Output of a DFT surrogate:

When monoclinic La2CuGe6 (space group No. 12) is calculated with ML-r²SCAN, the Q_LSP (−ε′/ε″) at 633 nm is 0.03.